Surrogate-model predictions for materials that may not exist (not simulated directly)

When PtSb5Ni2 [Pbam] is calculated with ML-DFT (r2SCAN), the color coordinate L* is 82.3.

When Ni7GaO12 [C2/m] is calculated with ML-hybrid DFT (HSE06), the total magnetic moment per atom is 0.135 μB/atom.

When Bi4FeGe2 [Pnma] is calculated with ML-DFT (r2SCAN), the elastic tensor component C13 is 22 GPa.

We ran ML-DFT (r2SCAN) on W23IrN48 [C222] and found that its energy of the lowest non-ferromagnetic order relative to the ferromagnetic state is 0 meV per magnetic atom.

We ran ML-DFT (r2SCAN) on Ga4AlCu3Sr2 [P-4m2] and found that its density of states at the Fermi energy including spin-orbit interaction is 0.421 per eV per atom.

We ran ML-DFT (r2SCAN) on MgLi3Na3F8 [R-3m] and found that its valence-band hole effective mass within the ab plane is 8.7 mₑ.

When La2CaRh2 [C2/c] is calculated with ML-DFT (r2SCAN), the cohesive energy is 4.74 eV atom⁻¹.

We ran ML-DFT (r2SCAN) on Pd5MgLa2 [I4mm] and found that its Debye-averaged speed of sound is 1.89 km s⁻¹.

We ran ML-DFT (r2SCAN) on Pt7Sn3AgBe3K3 [P4/mmm] and found that its cohesive energy is 4.37 eV atom⁻¹.

When Y5S2O12 [Pmn21] is calculated with ML-r2SCAN+U and HSE06, the peak electromechanical coupling k² of the shear thickness mode is 3.0 %.

When C22H30S2O12 [P-1] is calculated with ML-r2SCAN+SOC, the conduction band spin splitting parameter αc is 0.0000 eV Å.

When Rh2Ir6Ni2CoLa [Cm] is calculated with ML-DFT (r2SCAN), the DOS(EF) is 0.89 per eV per atom.

We ran ML-r2SCAN+U on Mo2CaK2Cl7F4 [P2_1/c] and found that its Poisson's coefficient ν is 0.303.

We ran ML-hybrid DFT (HSE06) on Al16O23 [P1] and found that its predicted minimum direct band gap with spin-orbit coupling is 4.67 eV.

We ran ML-r2SCAN+rVV10 on the Ni3Si(111)/cubic C(110) interface, lattice match 2 and found that its interface dipole (ID) is -0.91 eV.

We ran ML-DFT (r2SCAN) on Sr2Al2Co2Sb3Pd2 [Pm] and found that its R(550 nm) is 44.0 %.